Surrogate-model predictions

Task: estimate the estimated HSE06 result for Si occupying one Al site paired with one Mn atom in place of a host Al atom at nearest-neighbour distance in wurtzite AlN (remark: shallow levels aren't counted).
Answer: ε(+2/+1) above the valence band maximum 0.78 eV

Q: What does estimated HSE06 give for interstitially diffusing Fe [+1] in C (space group Fd-3m) (diamond-cubic)?
A: The migration barrier is 1.12 eV.

Task: estimate the ML-estimated r2SCAN result for the +3 state of P_O with a neighbouring V_O in β-Ga2O3.
Answer: long-range migration barrier 2.24 eV

Task: estimate the ML-estimated HSE06 result for the Ag_Mo-Na_i complex in bulk 2H-MoS2.
Answer: complex binding energy with E_F at the valence band's top 0.18 eV